Approximate values: calculated results with some random noise added.

Applied to Ni migration by the interstitial mechanism in LiTaO3 (R3c, rhombohedral, charge +2, unpaired electrons: 2), approximate hybrid DFT (HSE06) gives the energy barrier for migration within the (0 0 1) plane as 2.2 eV.
As for P_i diffusion in bulk 2H-Se2W (+1 charge state) (remark: r2SCAN's barrier changed by +0.12 eV from the smaller supercell to the larger, so it may not be converged in the cell's size; At the lowest form or the saddle a carrier is only weakly bound, and spreads over much of the supercell), the energy barrier for migration within the (0 0 1) plane with approximate DFT (r2SCAN) comes out at 1.6 eV.
If you need the energy barrier for migration within the (0 0 1) plane for Ta_i diffusion in wurtzite GaN (+3 charge state) (remark: In r2SCAN a form with the displaced host atom further from the guest, or the host further rearranged, lies up to 0.2 eV below the lowest compact form), approximate hybrid DFT (HSE06) gives 1.52 eV.
Our approximate DFT (r2SCAN) estimate of the barrier to migration in the [0 1 0] direction for Ge_i diffusion in orthorhombic F3Y (neutral) is about 0.74 eV.
Note that the approximate DFT (r2SCAN) migration barrier for 3D percolation for Ag migration by the interstitial mechanism in GaSb (F-43m, zinc-blende, charge +1) is 0.5 eV.
Method: approximate hybrid DFT (HSE06); property: barrier to migration in the [0 0 1] direction; structure: Sb migration by the interstitial mechanism in ZrSiO4 (I41/amd, zircon-type, charge +3); value: about 1.37 eV.
Turning to v_Ti-mediated Ru_Ti diffusion in hcp Ti, the approximate DFT (r2SCAN) migration barrier for 3D percolation amounts to 0.9 eV.
Within approximate DFT (r2SCAN), the energy barrier for migration within the (0 0 1) plane for Co_i diffusion in bulk 2H-MoS2 (neutral, unpaired electrons: 1) comes to about 0.9 eV.
For the energy barrier for migration within the (0 0 1) plane for C migration by the interstitial mechanism in AlN (P63mc, wurtzite, charge +2), the approximate DFT (r2SCAN) value is 1.47 eV.
Note on F_i diffusion in zinc blende SeZn (-1 charge state): migration barrier for 3D percolation with approximate hybrid DFT (HSE06) is about 0.79 eV.
This section concerns H_i diffusion in tetragonal O3SrTi (+1 charge state), whose migration barrier for 3D percolation in approximate hybrid DFT (HSE06) is 0.3 eV.
The approximate DFT (r2SCAN) data give the energy barrier for migration within the (0 0 1) plane for P_i diffusion in 4H-CSi (-1 charge state) as about 0.94 eV.
